LaRu2 contact to AlGaSb2(110) / ML-r2SCAN meta-GGA / interfacial energy -1.00 J/m2
MoTe2 monolayer contacted by Ni(100) / ML-r2SCAN+rVV10 / work of adhesion W_adh for rigid separation 1.54 J/m2
Ga2ZrO5 (space group Cmcm), (010) surface, from the bulk band edges / ML-HSE06 hybrid DFT / ionization potential 8.81 eV
BiNaO4Zr (space group Pmc2_1) / ML-r2SCAN+rVV10, averaged at 300 K / avg. m_h* 1.60 m_0
GaN with a Nb0.5Sc0.5O1.22Ti0.52 overlayer / ML-r2SCAN with hybrid band edges (remark: a learned potential made the glass; this method failed a lab check) / CBO (Nb0.5Sc0.5O1.22Ti0.52 relative to GaN) 0.72 eV
RuSi2TiY2 (space group P-4m2) / ML-DFT (PBEsol) / shear elastic modulus 49 GPa
amorphous 95.3SiO2·4.7Li2O / ML-r2SCAN with HSE06's shift (remark: a learned potential made the glass; this method failed a lab check) / estimated E_g (Tauc) 7.66 eV
amorphous As27Sb7Te32Se34 / ML-r2SCAN with HSE06's shift (remark: a learned potential made the glass; this method failed a lab check) / estimated E_g (Tauc) 0.95 eV